{"compound": "YbCuSc", "space_group": "P-62m", "method": "ML-r²SCAN", "hyperbolic bandwidth [eV]": 0.000}
{"compound": "CaCo3Si2", "space_group": "P6/mmm", "method": "ML-r²SCAN", "hyperbolic bandwidth [eV]": 0.000}
{"compound": "HoTl2As2", "space_group": "I4/mmm", "method": "ML-r²SCAN", "hyperbolic bandwidth [eV]": 0.112}
{"compound": "VNi3Al2", "space_group": "P-3m1", "method": "ML-r²SCAN", "hyperbolic bandwidth [eV]": 0.000}
{"compound": "Tl8Sb3PTe4", "space_group": "R-3m", "method": "ML-r2SCAN+rVV10", "hyperbolic bandwidth [eV]": 0.000}
{"compound": "Y3Rh2Pd3", "space_group": "Cmcm", "method": "ML-r²SCAN", "hyperbolic bandwidth [eV]": 0.000}
{"compound": "La3Ag3Pd3Rh2", "space_group": "Pmmm", "method": "ML-r²SCAN", "hyperbolic bandwidth [eV]": 0.000}
{"compound": "CuCrTiSe4", "space_group": "Imma", "method": "ML-r²SCAN", "hyperbolic bandwidth [eV]": 0.000}
{"compound": "Ce3FeO4", "space_group": "I-42m", "method": "ML-r²SCAN", "hyperbolic bandwidth [eV]": 0.000}
{"compound": "Zr3ScNi12", "space_group": "P4/mmm", "method": "ML-r²SCAN", "hyperbolic bandwidth [eV]": 0.000}
{"compound": "Lu2AuGe2", "space_group": "P4/mbm", "method": "ML-r²SCAN", "hyperbolic bandwidth [eV]": 0.000}
{"compound": "HfSc4Ti3Fe3N5", "space_group": "Amm2", "method": "ML-r²SCAN", "hyperbolic bandwidth [eV]": 0.000}